compound; symmetry; system; functional; phononic part of the thermal conductivity [W/(m K)]
GaAgHg2Ge3S10; I-4; for T = 300 K; ML-r²SCAN; 0.65
Ca4Cd6Sn5Se20; P1; for T = 300 K; ML-r2SCAN+rVV10; 0.54
KPrSnS4; P2_1; for T = 300 K; ML-r2SCAN+rVV10; 0.86
Cs3TlBi2O3; C2/m; for T = 300 K; ML-r2SCAN+rVV10; 0.68
Ba2FeTaO6; Fm-3m; for T = 300 K; ML-r2SCAN+U; 7.2
Ga2MgVO6; C2/c; for T = 300 K; ML-r2SCAN+U; 9.5
LaY3S6; P2_1/m; for T = 300 K; ML-r²SCAN; 3.53
Sr2Cu(AsO4)2; C2/m; for T = 300 K; ML-r²SCAN; 1.92
AuInS2; P2/c; for T = 300 K; ML-r2SCAN+rVV10; 4.0
Ca4SbAsO; Pc; at 300 K; ML-r²SCAN; 2.22
Na2TiP2; Ibam; for T = 300 K; ML-r2SCAN+rVV10; 2.84
Zr3WO9; Pbcn; for T = 300 K; ML-r²SCAN; 4.8
La3BiMn8O20; Pm; for T = 300 K; ML-r2SCAN+U; 2.87
Ra2AlNbO6; P-3m1; for T = 300 K; ML-r²SCAN; 5.3
MgFeSn2O6; P1; for T = 300 K; ML-r2SCAN+U; 9.1
YTh7Ta3O20; I-42m; for T = 300 K; ML-r²SCAN; 4.5
Sr2GaVO6; I4/m; at 300 K; ML-r²SCAN; 3.25
YCr(BO3)2; R-3; for T = 300 K; ML-r2SCAN+U; 12.7
Th3As2N2; C2/m; at 300 K; ML-r²SCAN; 7.5
Ag2CdMnS4; P-1; for T = 300 K; ML-r²SCAN; 0.72
Cu3Zn(OH)6Br2; R-3m; at 300 K; ML-r²SCAN; 4.6
NaScS2; R-3m; for T = 300 K; ML-r2SCAN+rVV10; 6.5
ThO2; P2_1/c; for T = 300 K; ML-r²SCAN; 6.9
RbZnF3; Pm-3m; at 300 K; ML-r2SCAN+U; 3.53